Predictions of a model fitted to DFT for real and hypothetical materials (not simulated directly)

Sn2CuNiCo (Pmma, No. 51) by ML-r²SCAN, quasi-harmonic to first order → mean linear thermal expansion coefficient at 300 K from r2SCAN 14 ppm/K
non-crystalline (In2O3)0.475(Ga2O3)0.192(ZnO)0.2(MgO)0.133 by ML-r²SCAN+rVV10 (remark: a learned potential made the glass) → energy of formation -1.9 eV/atom
GaZr4Sn3Te2Se2 (Pm), (10-2) surface by an ML model of the study of adsorption in HSE06+D4 (starting from r²SCAN's structures) → HSE06+D4 adsorption energy of hydrogen -0.3 eV
BiMg2Rb2As (P4mm, No. 99) by ML-HSE → predicted band gap 1.2 eV